Estimated by a model fitted to DFT

crystal  method  remark  work of separation [J/m2]
tetragonal NbAs(103) with a D03 LaMg3(110) overlayer  estimated r²SCAN+rVV10  -  2.3
I4/mmm Pt2Si(112) on I4/mmm Ba3In2O6(001)  estimated r²SCAN+rVV10  this method failed a lab check: work of separation  1.4